Estimated by a model fitted to DFT

| crystal | space group | system | functional | result |
|---|---|---|---|---|
| 4H-SiC | P63mc | Be on C's site next to vanadium (V, which isn't a vacancy) on Si's site | ML-estimated HSE | pair binding energy (Be_C′ + vanadium_Si• ⇌ (Be_C–vanadium_Si)×, positive means attraction) 1.61 eV |
| diamond cubic silicon | Fd-3m | lithium–bismuth defect pair (Li_i–Bi_Si) | estimated HSE | pair binding energy (Bi_Si× + Li_i• + e⁻ ⇌ (Bi_Si–Li_i)×, positive means attraction) 0.18 eV |